According to ML-r2SCAN+rVV10, Y3GaTe6 [Cmc21] has a density-of-states mass of conduction electrons of 0.91 m0.

According to ML-r²SCAN, Sr2PrSbO6 [P2_1/c] has a density-of-states mass of conduction electrons of 0.61 m0.

At the ML-r²SCAN level, K2Na2ThO4 [C2/m] shows a density-of-states mass of conduction electrons of 0.51 m0.

At the ML-r²SCAN level, DyAg(CO3)2 [C2/c] shows a density-of-states mass of conduction electrons of 0.79 m0.

At the ML-r2SCAN+rVV10 level, bismuthyl chloride [P4/nmm] shows a density-of-states mass of conduction electrons of 0.44 m0.

At the ML-r2SCAN+U level, Hg3(BS3)F3 [P6_3/m] shows a density-of-states mass of conduction electrons of 0.42 m0.

According to ML-r²SCAN, Sr24HfGe7O40 [R-3c] has a density-of-states mass of conduction electrons of 0.43 m0.

At the ML-r²SCAN level, La6HgGe2S14 [P3] shows a density-of-states mass of conduction electrons of 1.59 m0.

According to ML-r2SCAN+rVV10, RbTlS2 [R-3m] has a density-of-states mass of conduction electrons of 0.49 m0.

According to ML-r2SCAN+rVV10, NaSr2TlBr6 [P2_1] has a density-of-states mass of conduction electrons of 1.46 m0.

At the ML-r2SCAN+U level, TlCoSbCl6 [P3] shows a density-of-states mass of conduction electrons of 15.8 m0.

At the ML-r²SCAN level, Sr2AgInO4 [P-1] shows a density-of-states mass of conduction electrons of 0.43 m0.

According to ML-r²SCAN, Cs2Hg(CS3)2 [R-3] has a density-of-states mass of conduction electrons of 1.59 m0.

According to ML-r2SCAN+rVV10, Na3PaSe4 [Cmmm] has a density-of-states mass of conduction electrons of 13.4 m0.

At the ML-r2SCAN+rVV10 level, CsKNaTc2AgBr12 [P4/m] shows a density-of-states mass of conduction electrons of 4.8 m0.

At the ML-r2SCAN+U level, CaCo2F6 [P1] shows a density-of-states mass of conduction electrons of 26.7 m0.

According to ML-r2SCAN+rVV10, Nd3Sc4C2S2Br9 [P2/c] has a density-of-states mass of conduction electrons of 3.7 m0.

According to ML-r²SCAN, NaAsN2 [I-42d] has a density-of-states mass of conduction electrons of 0.38 m0.

At the ML-r2SCAN+rVV10 level, Rb6OTe2 [Fm-3m] shows a density-of-states mass of conduction electrons of 0.28 m0.

According to ML-r2SCAN+rVV10, C22H28Li2Cl2N4B6 [P-1] has a density-of-states mass of conduction electrons of 7.5 m0.

According to ML-r2SCAN+rVV10, Na2Mg3HfAs4 [C222] has a density-of-states mass of conduction electrons of 1.42 m0.

At the ML-r2SCAN+U level, Na2MgUF8 [P2_1] shows a density-of-states mass of conduction electrons of 24.3 m0.

According to ML-r2SCAN+rVV10, Na2Ga2Te3S [C2] has a density-of-states mass of conduction electrons of 0.30 m0.

At the ML-r²SCAN level, Ba3SrTa2O9 [P-3m1] shows a density-of-states mass of conduction electrons of 1.70 m0.

According to ML-r2SCAN+rVV10, FrNaCdTe2 [Imm2] has a density-of-states mass of conduction electrons of 0.186 m0.

According to ML-r2SCAN+rVV10, Ce3Hf4Zr2N12 [C2/m] has a density-of-states mass of conduction electrons of 5.4 m0.

At the ML-r2SCAN+U level, KFe2Mo3O12 [P-1] shows a density-of-states mass of conduction electrons of 10.2 m0.

At the ML-r2SCAN+U level, Fe2MoO6 [Pnnm] shows a density-of-states mass of conduction electrons of 3.4 m0.

According to ML-r²SCAN, La2Bi2Ti3O12 [Fmm2] has a density-of-states mass of conduction electrons of 1.12 m0.

According to ML-r2SCAN+U, CaV3S8 [P-1] has a density-of-states mass of conduction electrons of 5.1 m0.

At the ML-r2SCAN+rVV10 level, K3V2AsO8 [P1] shows a density-of-states mass of conduction electrons of 10.0 m0.

According to ML-r2SCAN+rVV10, CsCeAgS3 [Cmcm] has a density-of-states mass of conduction electrons of 29 m0.